KBa₂SbIN₃ (P6̄2m) by ML-r2SCAN meta-GGA -> G 20.3 GPa
ScZr2Cu4B4 (Immm), (100) surface by ML-r2SCAN meta-GGA -> electron work function 4.09 eV
ZrAsS (P4/nmm) by ML-r2SCAN meta-GGA -> intrinsic resistivity at 300 K 30.4 μΩ·cm
Hf₅Ge₆B (Cmcm) by ML-r2SCAN meta-GGA -> compression modulus 138 GPa
YScTeO₆ (P3̄1c), (101̄0) surface by ML-r2SCAN meta-GGA -> VBM depth below vacuum 6.41 eV
Nb₉Ag₃Bi₂Ru₂O₃₂ (P1) by ML-r2SCANh -> ε_inf 6.41
1L WSi₂N₄/Au(110) interface by ML-r2SCAN+rVV10 -> work of adhesion W_adh for rigid separation 0.51 J/m²
Y₂MoPo₃O₁₂ (Pnma), (100) surface by ML-r2SCAN+rVV10 -> VBM depth below vacuum 6.73 eV